Q: What does ML-DFT (r2SCAN) give for amorphous Al–Si–Y–O (19.7 at.% Al, 14.1 at.% Si, 3.3 at.% Y and 62.8 at.% O) (remark: a learned potential made the glass)?
A: The formation energy is -3.10 eV/atom.

Q: What does ML-DFT (r2SCAN) give for Ti12V11ZnN9 (No. 7)?
A: The predicted band gap is 0.00 eV.

Q: What does ML-hybrid DFT (HSE06) give for Ge11C13 (No. 185)?
A: The predicted band gap is 2.43 eV.

Task: estimate the ML-DFT (r2SCAN) result for the (10-14) surface of ordered In1.5Al0.5O3 (No. 148).
Answer: ionization energy 5.91 eV

Q: What does ML-DFT (r2SCAN) give for amorphous GeSbTeSe (atomic ratio Ge:Sb:Te:Se = 10:26:40:24) (remark: a learned potential made the glass)?
A: The static dielectric constant is 31.0.

Q: What does ML-r²SCAN+rVV10 give for the (110) surface of LiUO3Cl (Imma)?
A: The ionization energy is 7.73 eV.

Q: What does ML-DFT (r2SCAN) give for Ca4CuPtO6 (No. 156) (remark: without LO-TO splitting)?
A: The highest zone-center phonon is 638 cm⁻¹.

Task: estimate the ML-DFT (r2SCAN) result for the (010) surface of GeSi3O4 (Pmc21).
Answer: ionization energy 5.81 eV

Q: What does ML-hybrid DFT (HSE06) give for Ba2PuThSn5O15 (No. 14)?
A: The predicted band gap is 1.38 eV.

Task: estimate the ML-r²SCAN+rVV10 result for Mo2MnF (No. 166).
Answer: shear modulus 55 GPa

Task: estimate the ML-r²SCAN on a learned potential's paths result for aluminum hopping between interstitial positions in CrAl12 (No. 204) (path: the easiest).
Answer: migration barrier 0.48 eV

Task: estimate the ML-DFT (r2SCAN) result for K2Si6Sn2GeO19 (P21/c) (temperature: 300).
Answer: mean lattice thermal conductivity with one isotope of each element at 300 K by the Boltzmann equation in r2SCAN 2.00 W/(m K)